Neural-network predictions for possibly hypothetical materials (not first-principles results)

ML-r2SCAN+rVV10 run on TiN (001)–InTaO4 (010) interface (remark: this method failed a lab check) finished: adhesion work (no more than twice the surface energy of the metal) = 1.6 J/m²
ML-r2SCAN+rVV10 run on Mo (110)–Pd2Si (0001) interface (remark: this method failed a lab check) finished: adhesion work (no more than twice the surface energy of the metal) = 3.7 J/m²
ML-r2SCAN+rVV10 run on La (001)–N-ended tungsten carbide-structured TaN (0001) interface (remark: this method failed a lab check) finished: adhesion work (no more than twice the surface energy of the metal) = 1.7 J/m²
ML-r2SCAN+rVV10 run on Pb (001)–TiSi (110) interface (remark: this method failed a lab check) finished: adhesion work (no more than twice the surface energy of the metal) = 0.9 J/m²
ML-r2SCAN+rVV10 run on Pt3Sn (111)–LiF (110) interface (remark: this method failed a lab check) finished: adhesion work (no more than twice the surface energy of the metal) = 0.6 J/m²
ML-r2SCAN+rVV10 run on Ir (001)–Ti2N (101) interface (remark: this method failed a lab check) finished: adhesion work (no more than twice the surface energy of the metal) = 4.8 J/m²
ML-r2SCAN+rVV10 run on Pb(111) on VB(101) (CrB structure) (remark: this method failed a lab check) finished: adhesion work (no more than twice the surface energy of the metal) = 0.9 J/m²
ML-r2SCAN+rVV10 run on Bi (0001)–PtCoO2 (01−12) interface (remark: this method failed a lab check) finished: adhesion work (no more than twice the surface energy of the metal) = 0.6 J/m²
ML-r2SCAN+rVV10 run on Cu (111)–tetragonal zirconia-structured ZrO2 (001) interface (remark: this method failed a lab check) finished: adhesion work (no more than twice the surface energy of the metal) = 0.9 J/m²
ML-r2SCAN+rVV10 run on Au (001)–Zr-ended Zr2SnC (0001) interface (remark: this method failed a lab check) finished: adhesion work (no more than twice the surface energy of the metal) = 2.8 J/m²
ML-r2SCAN+rVV10 run on Bi(0001) on ZrO2(111) (baddeleyite structure) (remark: this method failed a lab check) finished: adhesion work (no more than twice the surface energy of the metal) = 0.35 J/m²
ML-r2SCAN+rVV10 run on Cu (001)–C49-structured TiSi2 (010) interface (remark: this method failed a lab check) finished: adhesion work (no more than twice the surface energy of the metal) = 3.1 J/m²
ML-r2SCAN+rVV10 run on Ta (110)–ZnO (10−10) interface (remark: this method failed a lab check) finished: adhesion work (no more than twice the surface energy of the metal) = 2.7 J/m²
ML-r2SCAN+rVV10 run on Ca (001)–NiSi2 (110) interface (remark: this method failed a lab check) finished: adhesion work (no more than twice the surface energy of the metal) = 1.1 J/m²
ML-r2SCAN+rVV10 run on Pb (111)–Sc2Si2O7 (111) interface (remark: this method failed a lab check) finished: adhesion work (no more than twice the surface energy of the metal) = 0.38 J/m²
ML-r2SCAN+rVV10 run on Sn (100)–Sc-ended ScB2 (11−21) interface (remark: this method failed a lab check) finished: adhesion work (no more than twice the surface energy of the metal) = 1.2 J/m²